amorphous SiO2–HfO2 dielectric stack incorporating a layer of V–W–O with cation fractions of 50% V and 50% W | ML-DFT (r2SCAN) (remark: a learned potential made the glass; this method failed a lab check; the HfO2 is largely crystalline) | threshold shift: -0.22 V
amorphous SiO2–HfO2 dielectric stack incorporating a layer of Cs–Pa–O with cation fractions of 50% Cs and 50% Pa | ML-DFT (r2SCAN) (remark: a learned potential made the glass; this method failed a lab check; the HfO2 is largely crystalline) | threshold shift: -0.93 V
a-SiO2/a-HfO2 interface with NaO_x interlayer | ML-DFT (r2SCAN) (remark: a learned potential made the glass; this method failed a lab check; the HfO2 is largely crystalline) | threshold shift: -1.63 V
amorphous SiO2/HfO2 gate stack with 3.6×10¹⁴ cations/cm² in its 50% Mo–50% Sm oxide dipole layer | ML-DFT (r2SCAN) (remark: a learned potential made the glass; this method failed a lab check; the HfO2 is largely crystalline) | threshold shift: -0.32 V
amorphous SiO2/HfO2 with an oxide layer of Bi, at 10.9×10¹⁴ cations/cm² | ML-DFT (r2SCAN) (remark: a learned potential made the glass; this method failed a lab check; the HfO2 is largely crystalline) | threshold shift: -0.72 V
amorphous SiO2/HfO2 gate stack with 3.6×10¹⁴ cations/cm² in its 50% Ag–50% Nb oxide dipole layer | ML-DFT (r2SCAN) (remark: a learned potential made the glass; this method failed a lab check; the HfO2 is largely crystalline) | threshold shift: -0.64 V
a-SiO2/tantalum oxide/a-HfO2 heterostructure with an interlayer cation sheet density of 10.9×10¹⁴ cm⁻² | ML-DFT (r2SCAN) (remark: a learned potential made the glass; this method failed a lab check; the HfO2 is largely crystalline) | threshold shift: -0.22 V
amorphous SiO2–HfO2 dielectric stack incorporating a layer of Cs–Th–O with cation fractions of 50% Cs and 50% Th | ML-DFT (r2SCAN) (remark: a learned potential made the glass; this method failed a lab check; the HfO2 is largely crystalline) | threshold shift: -1.16 V